# Machine-learning estimates for real and hypothetical materials (not calculations)

Ga2RuO7 (P21/c, No. 14), substitutional C impurity at the O site / ML-hybrid DFT (HSE06) (remark: further charges may be stable) / (+/0) level relative to the valence band maximum: 1.61 eV
ScSi3N5 (P212121, No. 19), native Si interstitial / ML-DD-RSH-CAM (remark: further charges may be stable) / (+/0) level relative to the valence band maximum: 3.83 eV
Ba3MgSb2O9 (P63/mmc), Ir on Mg's site / ML-DD-RSH-CAM (remark: further charges may be stable) / (+/0) level relative to the valence band maximum: 4.09 eV
CaSiN2 (Cmc21, No. 36), native Si interstitial / ML-hybrid DFT (HSE06) (remark: further charges may be stable) / (+/0) level relative to the valence band maximum: 2.69 eV